Predictions of a model fitted to DFT for known or invented materials (not simulated directly):

compound	method	remark	gate electrode EWF [eV]
NbW/a-HfO2 stack	ML-r2SCAN meta-GGA	a learned potential made the glass; this method failed a lab check	3.77
crystalline NbPdN2/a-HfO2 stack	ML-r2SCAN meta-GGA	a learned potential made the glass; this method failed a lab check	4.26
Pt3Tl on amorphous HfO2	ML-r2SCAN meta-GGA	a learned potential made the glass; this method failed a lab check	4.66
Ba3Sc/a-SiO2 stack	ML-r2SCAN meta-GGA	a learned potential made the glass; this method failed a lab check	2.83
AlW/a-HfO2 stack	ML-r2SCAN meta-GGA	a learned potential made the glass; this method failed a lab check	3.57
Mo3V/a-Al2O3 stack, with 7 interfacial O atoms per nm²	ML-r2SCAN meta-GGA	a learned potential made the glass; this method failed a lab check	4.78
crystalline Pt3MoN4 on amorphous ZrO2 with 7 O/nm² between them	ML-r2SCAN meta-GGA	a learned potential made the glass; this method failed a lab check	5.46
crystalline SrWC2/a-Al2O3 stack	ML-r2SCAN meta-GGA	a learned potential made the glass; this method failed a lab check	3.58
Cr3Cu/a-HfO2 stack	ML-r2SCAN meta-GGA	a learned potential made the glass; this method failed a lab check	3.92
ZrMo on amorphous SiO2	ML-r2SCAN meta-GGA	a learned potential made the glass; this method failed a lab check	3.66
crystalline MoNb/a-Al2O3 stack	ML-r2SCAN meta-GGA	a learned potential made the glass; this method failed a lab check	4.11
crystalline Ta3WN4/a-HfO2 stack, with 4.5 interfacial O atoms per nm²	ML-r2SCAN meta-GGA	a learned potential made the glass; this method failed a lab check	4.85
NiZn on amorphous HfO2	ML-r2SCAN meta-GGA	a learned potential made the glass; this method failed a lab check	3.85
HfAl/a-HfO2 stack	ML-r2SCAN meta-GGA	a learned potential made the glass; this method failed a lab check	3.59
crystalline AlWC2/a-Al2O3 stack	ML-r2SCAN meta-GGA	a learned potential made the glass; this method failed a lab check	4.18
RhW on amorphous ZrO2	ML-r2SCAN meta-GGA	a learned potential made the glass; this method failed a lab check	4.31
AlPt/a-Al2O3 stack, with 4.5 interfacial O atoms per nm²	ML-r2SCAN meta-GGA	a learned potential made the glass; this method failed a lab check	4.76
CaZr/a-ZrO2 stack	ML-r2SCAN meta-GGA	a learned potential made the glass; this method failed a lab check	3.57
crystalline Mo3Rh/a-ZrO2 stack	ML-r2SCAN meta-GGA	a learned potential made the glass; this method failed a lab check	4.07
MnTi/a-ZrO2 stack	ML-r2SCAN meta-GGA	a learned potential made the glass; this method failed a lab check	3.77
Mo3Y/a-Al2O3 stack	ML-r2SCAN meta-GGA	a learned potential made the glass; this method failed a lab check	3.48
largely disordered LaNb/a-HfO2 stack	ML-r2SCAN meta-GGA	a learned potential made the glass; this method failed a lab check	3.34
Zr3Mn/a-Al2O3 stack	ML-r2SCAN meta-GGA	a learned potential made the glass; this method failed a lab check	3.65
Ti3Au on amorphous SiO2	ML-r2SCAN meta-GGA	a learned potential made the glass; this method failed a lab check	3.93
NiMo/a-ZrO2 stack	ML-r2SCAN meta-GGA	a learned potential made the glass; this method failed a lab check	4.20
LaSi/a-HfO2 stack, with 2 interfacial O atoms per nm²	ML-r2SCAN meta-GGA	a learned potential made the glass; this method failed a lab check	3.40
crystalline Ti3Au/a-ZrO2 stack, with 4.5 interfacial O atoms per nm²	ML-r2SCAN meta-GGA	a learned potential made the glass; this method failed a lab check	3.65
NiTl/a-HfO2 stack, with 4.5 interfacial O atoms per nm²	ML-r2SCAN meta-GGA	a learned potential made the glass; this method failed a lab check	4.76
CdTa/a-HfSiO4 stack	ML-r2SCAN meta-GGA	a learned potential made the glass; this method failed a lab check	3.98
Pt3Ir/a-HfO2 stack, with 4.5 interfacial O atoms per nm²	ML-r2SCAN meta-GGA	a learned potential made the glass; this method failed a lab check	5.92
largely disordered BeSc/a-ZrO2 stack	ML-r2SCAN meta-GGA	a learned potential made the glass; this method failed a lab check	3.53
IrAl/a-HfO2 stack, with 2 interfacial O atoms per nm²	ML-r2SCAN meta-GGA	a learned potential made the glass; this method failed a lab check	4.38